rhombohedral Mn2Pb3O7 [R-3c] by ML-r2SCAN -> distance to the next conduction band 0.09 eV
triclinic AlBeAgS3 [P-1] by ML-r2SCAN -> distance to the next conduction band 0.49 eV
monoclinic HgLi2SiTe2S2 [C2] by ML-r2SCAN -> distance to the next conduction band 1.20 eV
tetragonal AlLiGeO4 [P4122] by ML-r2SCAN -> distance to the next conduction band 1.25 eV
Bi3SnTaO9 [P21] by ML-r2SCAN -> distance to the next conduction band 0.16 eV
K4HClF2 [P2/m] by ML-r2SCAN+rVV10 -> distance to the next conduction band 0.75 eV
trigonal CdNiSeS [P3m1] by ML-r2SCAN+rVV10 -> distance to the next conduction band 0.49 eV
orthorhombic Hg2K2N3Cl3O18 [P212121] by ML-r2SCAN -> distance to the next conduction band 0.09 eV
monoclinic BiYAs2O8 [P2/m] by ML-r2SCAN -> distance to the next conduction band 0.82 eV
monoclinic SnHgAg2S2Se2 [C2] by ML-r2SCAN+rVV10 -> distance to the next conduction band 2.21 eV
rhombohedral PtBa4O6 [R-3c] by ML-r2SCAN -> distance to the next conduction band 0.00 eV
triclinic C26H36Br2Sb2 [P-1] by ML-r2SCAN+rVV10 -> distance to the next conduction band 0.09 eV
triclinic ordered Mg2BeBr4.5Cl1.5 [P-1] by ML-r2SCAN+rVV10 -> distance to the next conduction band 0.62 eV
orthorhombic C5H7FO2 [P212121] by ML-r2SCAN+rVV10 -> distance to the next conduction band 0.00 eV
monoclinic SrSb2Te4 [P21/m] by ML-r2SCAN -> distance to the next conduction band 0.24 eV
orthorhombic GaScBa2S5 [Cmc21] by ML-r2SCAN+rVV10 -> distance to the next conduction band 0.25 eV
trigonal RhCaRbF6 [P312] by ML-r2SCAN+rVV10 -> distance to the next conduction band 0.02 eV
Li(XeF2)3(SbF6) [P21] by ML-r2SCAN+rVV10 -> distance to the next conduction band 0.13 eV
orthorhombic Ba4SbAsO [Cmcm] by ML-r2SCAN+rVV10 -> distance to the next conduction band 0.37 eV
monoclinic Pd2As2O12S [Cc] by ML-r2SCAN -> distance to the next conduction band 0.07 eV
triclinic S4H8ClN5 [P-1] by ML-r2SCAN+rVV10 -> distance to the next conduction band 0.12 eV
C5H5F5O2Zn [P-1] by ML-r2SCAN+rVV10 -> distance to the next conduction band 0.09 eV
Cu2CdGeTeSe3 [Cm] by ML-r2SCAN+rVV10 -> distance to the next conduction band 1.66 eV
triclinic KCsFr3H5 [P1] by ML-r2SCAN+rVV10 -> distance to the next conduction band 0.56 eV
orthorhombic AgCsS [Pnma] by ML-r2SCAN+rVV10 -> distance to the next conduction band 0.10 eV
triclinic C20H18N2O2Se2 [P-1] by ML-r2SCAN+rVV10 -> distance to the next conduction band 0.07 eV
monoclinic HfSc2K2Se6 [C2/m] by ML-r2SCAN+rVV10 -> distance to the next conduction band 0.22 eV
monoclinic PaIn2I4Cl2 [C2/m] by ML-r2SCAN+rVV10 -> distance to the next conduction band 0.18 eV
monoclinic InNiON [C2/m] by ML-r2SCAN -> distance to the next conduction band 1.67 eV
monoclinic potassium scandium pyrophosphate (KScP2O7) [P21/c] by ML-r2SCAN -> distance to the next conduction band 0.00 eV
trigonal ordered Ge0.5Si0.5As0.5P0.5 [P3m1] by ML-r2SCAN -> distance to the next conduction band 0.67 eV
LaGeB2NO5 [P-1] by ML-r2SCAN -> distance to the next conduction band 0.35 eV